Surrogate-model predictions

According to ML-estimated HSE06 hybrid DFT, a Li interstitial complexed with substitutional Be (Li_i–Be_C) in diamond (C) has a binding energy (energy released on pairing) for Be_C[0] + Li_i[1+] -> (Be_C–Li_i)[1+] of 2.17 eV.
According to estimated HSE06 hybrid DFT, Te on O's site next to interstitial F in alpha-quartz SiO2 [P3221] (remark: shallow levels aren't counted) has a (3+/2+) triple donor level above the valence band of 0.16 eV.
At the estimated HSE06 hybrid DFT level, Hf-site Sc complexed with Hf-site Ge (Sc_Hf–Ge_Hf) in ordered Hf0.5Zr0.5O2 [Pc, monoclinic] (atomically ordered alloy) (remark: shallow levels aren't counted) shows a (1-/3-) transition level above the valence band of 4.35 eV.
At the surrogate HSE06 hybrid DFT level, Ge on Ce's site next to interstitial C in ceria (CeO2) [Fm-3m] (remark: shallow levels aren't counted) shows a (4+/2+) transition level above the valence band of 2.07 eV.
At the surrogate r2SCAN meta-GGA level, migration of the C interstitial in ZnTe (-2 charge state) shows a migration barrier of 0.77 eV.
At the ML-predicted HSE06 hybrid DFT level, a N interstitial complexed with O-site As (N_i–As_O) in m-HfO2 shows a binding energy (energy released on pairing) for As_O[5+] + N_i[3+] -> (As_O–N_i)[8+] of -1.57 eV.
At the ML-predicted HSE06 hybrid DFT level, a Na interstitial complexed with a Fe interstitial (Na_i–Fe_i) in cubic Sc2O3 [Ia-3, cubic] shows a binding energy (energy released on pairing) for Fe_i[1+] + Na_i[1+] -> (Fe_i–Na_i)[2+] of -0.14 eV.
According to ML-estimated HSE06 hybrid DFT, Ga-site W complexed with Ga-site In (W_Ga–In_Ga) in GaP has a binding energy (energy released on pairing) for In_Ga[0] + W_Ga[2+] -> (In_Ga–W_Ga)[2+] of 0.02 eV.
At the estimated HSE06 hybrid DFT level, O-site Si complexed with Ti-site Ag (Si_O–Ag_Ti) in rutile TiO2 [P42/mnm, tetragonal] shows a binding energy (energy released on pairing) for Ag_Ti[3-] + Si_O[6+] -> (Ag_Ti–Si_O)[3+] of 2.03 eV.
According to estimated r2SCAN meta-GGA, migration of the Hf interstitial in tetragonal ZrO2 (+2 charge state) has a migration barrier of 1.93 eV.
At the surrogate HSE06 hybrid DFT level, the N self-interstitial complexed with Al-site Sb (N_i–Sb_Al) in AlN (remark: shallow levels aren't counted) shows a (2+/1+) double donor level above the valence band of 1 eV.
According to ML-predicted HSE06 hybrid DFT, Ga on P's site next to O on P's site in zinc-blende InP [F-43m] has a binding energy (energy released on pairing) for Fermi energy at the valence band edge of -0.01 eV.
At the estimated HSE06 hybrid DFT level, a Ni interstitial complexed with As-site O (Ni_i–O_As) in CuAu-I ordered In0.5Ga0.5As (atomically ordered alloy) shows a binding energy (energy released on pairing) for Fermi energy at the valence band edge of 0.13 eV.
According to ML-HSE06 hybrid DFT, Mn on Zr's site next to Sr on Zr's site in ZrSiO4 [I41/amd] has a binding energy (energy released on pairing) for neutral defects of 0.89 eV.
According to ML-HSE06 hybrid DFT, Al-site Zr complexed with O-site As (Zr_Al–As_O) in alpha-Al2O3 [R-3c, rhombohedral] has a binding energy (energy released on pairing) for neutral defects of 3.63 eV.
According to ML-HSE06 hybrid DFT, Cd on Mg's site next to S on O's site in MgO [Fm-3m] (remark: shallow levels aren't counted) has a (2+/1+) double donor level above the valence band of 0.33 eV.
At the estimated HSE06 hybrid DFT level, a H interstitial complexed with Cd-site Be (H_i–Be_Cd) in CdTe shows a binding energy (energy released on pairing) for Be_Cd[0] + H_i[1-] -> (Be_Cd–H_i)[1-] of 0.38 eV.
At the ML-predicted HSE06 hybrid DFT level, a H interstitial complexed with W-site Ca (H_i–Ca_W) in 2H-WSe2 shows a binding energy (energy released on pairing) for neutral defects of 1.82 eV.
At the ML-estimated HSE06 hybrid DFT level, substitutional Pt complexed with substitutional Au (Pt_Si–Au_Si) in Si shows a binding energy (energy released on pairing) for Au_Si[0] + Pt_Si[0] -> (Au_Si–Pt_Si)[0] of 1.48 eV.
According to ML-estimated HSE06 hybrid DFT, Ti-site Li complexed with Ti-site Al (Li_Ti–Al_Ti) in antiferrodistortive SrTiO3 has a binding energy (energy released on pairing) for Al_Ti[0] + Li_Ti[1-] -> (Al_Ti–Li_Ti)[1-] of 0.5 eV.
According to estimated HSE06 hybrid DFT, O migration by the interstitial mechanism in GaSb [F-43m] (zinc-blende, charge -2) has a migration barrier of 1.64 eV.
According to ML-predicted HSE06 hybrid DFT, O-site S complexed with In-site Fe (S_O–Fe_In) in bixbyite In2O3 [Ia-3, cubic] (remark: shallow levels aren't counted) has a (2+/1+) double donor level above the valence band of 1.49 eV.
According to surrogate HSE06 hybrid DFT, Ca on Ga's site next to interstitial Cl in β-Ga2O3 [C2/m] (remark: shallow levels aren't counted) has a (1-/2-) double acceptor level below the conduction band of 0.32 eV.
According to ML-HSE06 hybrid DFT, interstitial H next to interstitial vanadium (V, which isn't a vacancy) in zinc-blende GaAs [F-43m] has a binding energy (energy released on pairing) for neutral defects of 2.04 eV.